# Properties predicted by machine learning for possibly hypothetical materials

At the ML-r²SCAN+rVV10 level, NiAl(110) on MgGa2O4(001) (spinel structure) (remark: this method failed a lab check) shows an ideal work of separation (W_sep) of 0.86 J m⁻².

At the ML-r²SCAN+rVV10 level, a film of Mo(110) on Ta-terminated tungsten carbide-type TaN(0001) (remark: this method failed a lab check) shows an ideal work of separation (W_sep) of 6.00 J m⁻².

According to ML-r²SCAN+rVV10, a film of Pd(001) on Na2O(110) (remark: this method failed a lab check) has an ideal work of separation (W_sep) of 1.35 J m⁻².

At the ML-r²SCAN+rVV10 level, a film of La(111) on Al-terminated AlB2(10−14) (remark: this method failed a lab check) shows an ideal work of separation (W_sep) of 2.68 J m⁻².

At the ML-r²SCAN+rVV10 level, a film of Rh(001) on B-terminated HfB2(0001) (remark: this method failed a lab check) shows an ideal work of separation (W_sep) of 5.68 J m⁻².

At the ML-r²SCAN+rVV10 level, a film of Cu3Au(111) on KBr(110) (remark: this method failed a lab check) shows an ideal work of separation (W_sep) of 0.47 J m⁻².

At the ML-r²SCAN+rVV10 level, Sr(111) on BP(110) (zinc blende structure) (remark: this method failed a lab check) shows an ideal work of separation (W_sep) of 1.87 J m⁻².

According to ML-r²SCAN+rVV10, a film of Tl(0001) on BaF2(111) (remark: this method failed a lab check) has an ideal work of separation (W_sep) of 0.31 J m⁻².

At the ML-r²SCAN+rVV10 level, Ag(001) on W-ended W2B(001) (CuAl2 structure) (remark: this method failed a lab check) shows an ideal work of separation (W_sep) of 3.13 J m⁻².

At the ML-r²SCAN+rVV10 level, a film of NiAl(110) on CaCO3(10−14) (remark: this method failed a lab check) shows an ideal work of separation (W_sep) of 0.60 J m⁻².

According to ML-r²SCAN+rVV10, Na(110) on W2B(101) (CuAl2 structure) (remark: this method failed a lab check) has an ideal work of separation (W_sep) of 1.57 J m⁻².

According to ML-r²SCAN+rVV10, a film of Ni(001) on TiC(110) (remark: this method failed a lab check) has an ideal work of separation (W_sep) of 4.91 J m⁻².

According to ML-r²SCAN+rVV10, a film of Y(0001) on Ta-terminated Ta2AlC(0001) (remark: this method failed a lab check) has an ideal work of separation (W_sep) of 3.34 J m⁻².

According to ML-r²SCAN+rVV10, a film of RuAl(110) on Ta2Si(112) (remark: this method failed a lab check) has an ideal work of separation (W_sep) of 4.34 J m⁻².

According to ML-r²SCAN+rVV10, a film of Al(111) on MgGa2O4(001) (remark: this method failed a lab check) has an ideal work of separation (W_sep) of 0.85 J m⁻².

At the ML-r²SCAN+rVV10 level, a film of Bi(0001) on Ta3N5(011) (remark: this method failed a lab check) shows an ideal work of separation (W_sep) of 0.45 J m⁻².

According to ML-r²SCAN+rVV10, W(110) on LaAlO3(10−14) (rhombohedral perovskite structure) (remark: this method failed a lab check) has an ideal work of separation (W_sep) of 1.86 J m⁻².

At the ML-r²SCAN+rVV10 level, a film of Pt3Sn(111) on LiF(110) (remark: this method failed a lab check) shows an ideal work of separation (W_sep) of 0.57 J m⁻².

At the ML-r²SCAN+rVV10 level, a film of Mg(0001) on Y2SiO5(001) (remark: this method failed a lab check) shows an ideal work of separation (W_sep) of 0.85 J m⁻².

At the ML-r²SCAN+rVV10 level, a film of In(101) on Zr-terminated ZrB2(0001) (remark: this method failed a lab check) shows an ideal work of separation (W_sep) of 3.03 J m⁻².

According to ML-r²SCAN+rVV10, Co(0001) on Ta2Si(112) (CuAl2 structure) (remark: this method failed a lab check) has an ideal work of separation (W_sep) of 4.30 J m⁻².

According to ML-r²SCAN+rVV10, a film of Cu3Au(111) on Nb2O5(100) (remark: this method failed a lab check) has an ideal work of separation (W_sep) of 0.79 J m⁻².

According to ML-r²SCAN+rVV10, a film of Au(001) on NiGe(210) (remark: this method failed a lab check) has an ideal work of separation (W_sep) of 2.28 J m⁻².

According to ML-r²SCAN+rVV10, Rh(001) on ZnO(11−20) (wurtzite structure) (remark: this method failed a lab check) has an ideal work of separation (W_sep) of 1.94 J m⁻².

At the ML-r²SCAN+rVV10 level, a film of Ni(111) on BaWO4(101) (remark: this method failed a lab check) shows an ideal work of separation (W_sep) of 0.63 J m⁻².

At the ML-r²SCAN+rVV10 level, a film of Bi(0001) on Ti-terminated Ti2AlC(0001) (remark: this method failed a lab check) shows an ideal work of separation (W_sep) of 1.96 J m⁻².

At the ML-r²SCAN+rVV10 level, a film of Al(111) on LiYF4(112) (remark: this method failed a lab check) shows an ideal work of separation (W_sep) of 0.35 J m⁻².

At the ML-r²SCAN+rVV10 level, Cu(111) on RhSi(110) (FeSi structure) (remark: this method failed a lab check) shows an ideal work of separation (W_sep) of 2.98 J m⁻².

At the ML-r²SCAN+rVV10 level, a film of In(101) on MoO2(100) (remark: this method failed a lab check) shows an ideal work of separation (W_sep) of 0.90 J m⁻².

According to ML-r²SCAN+rVV10, a film of Nb(110) on ReB2(11−20) (remark: this method failed a lab check) has an ideal work of separation (W_sep) of 5.51 J m⁻².

According to ML-r²SCAN+rVV10, Ir(001) on Ti2N(111) (anti-rutile structure) (remark: this method failed a lab check) has an ideal work of separation (W_sep) of 4.99 J m⁻².

According to ML-r²SCAN+rVV10, a film of Ni(111) on Sc2Si2O7(111) (remark: this method failed a lab check) has an ideal work of separation (W_sep) of 1.10 J m⁻².